Surrogate-model predictions

4H-SiC, S on the Si site next to vanadium on the Si site by ML-estimated HSE (remark: shallow levels aren't counted) -> transition level above valence band (0/-1) 2.69 eV
theta-Al2O3 [C2/m], N on the O site next to the Cr interstitial (N_{O}–Cr_{i}) by ML-estimated HSE -> binding energy (positive if they attract) (N_O(-1) + Cr_i(+1) → N_O–Cr_i(0)) 1.11 eV
tetragonal SnO, vanadium hopping between interstitial positions, q=+2 by ML-estimated r²SCAN -> migration barrier 0.96 eV
α-quartz GeO2, Ag hopping between interstitial positions, q=0 by ML-estimated r²SCAN -> migration barrier 0.2 eV
GaN, Nb on the Ga site next to Sn on the Ga site (Nb_{Ga}–Sn_{Ga}) by surrogate HSE -> binding energy (positive if they attract) (Nb_Ga(+2) + Sn_Ga(+1) → Nb_Ga–Sn_Ga(+3)) -0.86 eV
HfO2 [Pca21], Cd on the Hf site next to I on the O site (Cd_{Hf}–I_{O}) by surrogate HSE (remark: shallow levels aren't counted) -> transition level above valence band (+1/-1) 1.62 eV
beta-Ga2O3, Al on the Ga site next to the F interstitial (Al_{Ga}–F_{i}) by ML-estimated HSE -> binding energy (positive if they attract) (Al_Ga(0) + F_i(0) → Al_Ga–F_i(0)) 0.12 eV
GaAs, Ag on the Ga site next to Y on the Ga site (Ag_{Ga}–Y_{Ga}) by estimated HSE -> binding energy (positive if they attract) (Ag_Ga(-1) + Y_Ga(0) → Ag_Ga–Y_Ga(-1)) 0.05 eV
GaSb, Ru hopping between interstitial positions, q=+2 by ML-estimated r²SCAN -> migration barrier 1.13 eV
alpha-quartz SiO2 [P3221], Sn on Si's site next to a vacancy of O by surrogate HSE (remark: shallow levels aren't counted) -> transition level above valence band (-1/-2) 7.49 eV
AlAs, Hf on the Al site next to the Cu interstitial (Hf_{Al}–Cu_{i}) by ML-HSE (remark: shallow levels aren't counted) -> transition level below conduction band (+2/0) 0.67 eV
diamond-cubic C, As hopping between interstitial positions, q=+1 by ML-estimated HSE -> migration barrier 4.57 eV
MgO, Te on the O site next to a missing Mg atom (Te_{O}–V_{Mg}) by ML-predicted HSE (remark: shallow levels aren't counted) -> transition level above valence band (+3/+2) 0.73 eV
cubic Y2O3 [Ia-3], C on O's site next to Cl on O's site by ML-estimated HSE (remark: shallow levels aren't counted) -> transition level below conduction band (+7/+5) 3.75 eV
zinc-blende SiGe [F-43m], B on Ge's site next to Ru on Si's site, an ordered alloy by ML-HSE -> binding energy (positive if they attract) (B_Ge(-1) + Ru_Si(0) → B_Ge–Ru_Si(-1)) 0.11 eV
wurtzite ZnO [P63mc], Al on Zn's site next to Ba on Zn's site by surrogate HSE -> binding energy (positive if they attract) (Fermi level at the valence band's top) 0.14 eV
InGaZnO4 [P2/m], As on the In site next to B on the Ga site (As_{In}–B_{Ga}), an ordered alloy by surrogate HSE -> binding energy (positive if they attract) (between neutral defects) 0.2 eV
wurtzite AlN [P63mc], Sn on Al's site next to interstitial Mn by ML-predicted HSE (remark: shallow levels aren't counted) -> transition level above valence band (-1/-2) 5.6 eV
Si, substitutional Se next to substitutional vanadium by ML-estimated HSE -> binding energy (positive if they attract) (Se_Si(+1) + vanadium_Si(0) → Se_Si–vanadium_Si(+1)) 1.49 eV
Y3Al5O12 [Ia-3d], Fe migration by the interstitial mechanism, garnet, charge 0 by estimated HSE -> migration barrier 0.46 eV
InP, Ni on the In site next to Ta on the In site (Ni_{In}–Ta_{In}) by ML-estimated HSE (remark: shallow levels aren't counted) -> transition level below conduction band (+1/0) 0.15 eV
2H-WSe2, K on the W site next to a W self-interstitial (K_{W}–W_{i}) by surrogate HSE -> binding energy (positive if they attract) (K_W(-1) + W_i(+2) → K_W–W_i(+1)) 1.88 eV
cuprite (Cu2O), Na on the Cu site next to Sn on the Cu site (Na_{Cu}–Sn_{Cu}) by ML-HSE (remark: shallow levels aren't counted) -> transition level above valence band (+1/0) 1.6 eV
CuAu-I ordered In0.5Ga0.5As, B on the Ga site next to the N interstitial (B_{Ga}–N_{i}), an ordered alloy by surrogate HSE (remark: shallow levels aren't counted) -> transition level below conduction band (0/-1) 0.12 eV
β-Si3N4, N-vacancy-assisted migration of N-site As, q=+3 by ML-estimated HSE -> migration barrier 3.99 eV
rhombohedral LaAlO3, Ca on the La site next to Ta on the La site (Ca_{La}–Ta_{La}) by ML-predicted HSE -> binding energy (positive if they attract) (between neutral defects) 4.49 eV
diamond-cubic Ge [Fd-3m], O on Ge's site next to S on Ge's site by surrogate HSE -> binding energy (positive if they attract) (between neutral defects) 1.56 eV
ordered Hf0.5Zr0.5O2 [Pc], In on the Zr site next to the Cr interstitial (In_{Zr}–Cr_{i}), an ordered alloy by surrogate HSE -> binding energy (positive if they attract) (In_Zr(-1) + Cr_i(+4) → In_Zr–Cr_i(+3)) 1.12 eV
monoclinic ZrO2 [P21/c], In on Zr's site next to Nb on Zr's site by ML-estimated HSE -> binding energy (positive if they attract) (between neutral defects) 3.5 eV
rutile TiO2 [P42/mnm], Cr interstitial next to the Fe interstitial (Cr_{i}–Fe_{i}) by estimated HSE (remark: shallow levels aren't counted) -> transition level above valence band (+3/+2) 2.22 eV
antiferrodistortive SrTiO3, Ca on the Sr site next to Fe on the Ti site (Ca_{Sr}–Fe_{Ti}) by ML-estimated HSE (remark: shallow levels aren't counted) -> transition level above valence band (+3/+2) 0.35 eV
2H-WS2, Ga on the W site next to the Fe interstitial (Ga_{W}–Fe_{i}) by ML-predicted HSE (remark: shallow levels aren't counted) -> transition level above valence band (0/-1) 0.17 eV